Estimates for ideal, clean interfaces

I41/amd YSi2(101) on Fm-3m Ir(100) was studied in ML-estimated r2SCAN+rVV10, where its interface separation energy equals 4.9 J/m2.

Within ML-estimated r2SCAN+rVV10, CuAl$_{2}$(101) (I4/mcm) deposited on Hf$_{5}$Al$_{3}$N(10$\bar{1}$1) (P6$_{3}$/mcm) is found to have an interface separation energy of 3.2 J/m2.

Cd(0001) (P6$_{3}$/mmc) deposited on ScNbO$_{4}$(010) (P2/c) was studied in ML-estimated r2SCAN+rVV10 (remark: this method failed a lab check: work of separation), where its interface separation energy equals 0.5 J/m2.

Within ML-estimated r2SCAN+rVV10, ThS$_{2}$(001) (Pnma) deposited on PtS$_{2}$(0001) (P$\bar{3}$m1) is found to have an interface separation energy of 0.4 J/m2.

an Y(0001)/TiSi$_{2}$(111) (C49 structure) stack was studied in ML-estimated r2SCAN+rVV10 (remark: this method has passed no lab check, and failed one on pairs that react), where its work of interfacial separation per unit area equals 3.1 J/m2.

Nb$_{3}$B$_{2}$(100) (P4/mbm) deposited on NaBr(110) (Fm$\bar{3}$m) was studied in ML-estimated r2SCAN+rVV10 (remark: this method failed a lab check: work of separation), where its interface separation energy equals 1 J/m2.

Within ML-estimated r2SCAN+rVV10, NdCd(100) (Pm$\bar{3}$m) deposited on BaCl$_{2}$(001) (Pnma) (remark: this method failed a lab check: work of separation) is found to have an interface separation energy of 0.7 J/m2.

YGe$_{3}$(010) (Cmcm) deposited on SrTiO$_{3}$(100) (Pm$\bar{3}$m) was studied in ML-estimated r2SCAN+rVV10 (remark: this method failed a lab check: work of separation), where its interface separation energy equals 3.2 J/m2.

Si$_{3}$N$_{4}$(0001) (P6$_{3}$/m) deposited on Ba$_{2}$NF(0001) (R$\bar{3}$m) was studied in ML-estimated r2SCAN+rVV10, where its interface separation energy equals 2 J/m2.

Within ML-estimated r2SCAN+rVV10, Nb$_{3}$Ge(100) (Pm$\bar{3}$n) deposited on SrSn$_{2}$As$_{2}$(0001) (R$\bar{3}$m) is found to have an interface separation energy of 2.1 J/m2.

Within ML-estimated r2SCAN+rVV10, Zr$_{3}$AlN(001) (Cmcm) deposited on ZrRh$_{3}$(110) (Pm$\bar{3}$m) is found to have an interface separation energy of 4.7 J/m2.

Pmn21 Cu2CdSiS4(010) on R-3m Sb2Te3(0001) was studied in ML-estimated r2SCAN+rVV10, where its interface separation energy equals 0.3 J/m2.

a Zr(0001)/TaN(10$\bar{1}$0) (tungsten carbide structure) stack was studied in ML-estimated r2SCAN+rVV10 (remark: this method has passed no lab check, and failed one on pairs that react), where its work of interfacial separation per unit area equals 4.1 J/m2.

PtO$_{2}$(010) (Pnnm) deposited on Cu$_{2}$GeSe$_{3}$(010) (Cc) was studied in ML-estimated r2SCAN+rVV10, where its interface separation energy equals 1.3 J/m2.

BaWO$_{4}$(001) (I4$_{1}$/a) deposited on NdOBr(001) (P4/nmm) was studied in ML-estimated r2SCAN+rVV10, where its interface separation energy equals 0.5 J/m2.

NbTe$_{4}$(111) (P4/mcc) deposited on Pb(111) (Fm$\bar{3}$m) was studied in ML-estimated r2SCAN+rVV10, where its interface separation energy equals 0.7 J/m2.